* Fe2ScSbS5 (P-1, No. 2): ML-r2SCAN+rVV10 shear modulus 26.4 GPa
* NiN (nickel mononitride) (P21/m, No. 11): ML-r²SCAN formation energy 0.19 eV/atom
* bilayer Nb2I3: ML-r2SCAN+rVV10 (remark: this method failed a lab check) work of separation 0.251 J/m²
* zinc selenide–In0.1875Al0.8125As0.75Sb0.25 heterointerface, (001) orientation, at the in-plane lattice constant of GaAs: ML-HSE06 + SOC (remark: this method failed a lab check) hole barrier from the first layer into the second -1.09 eV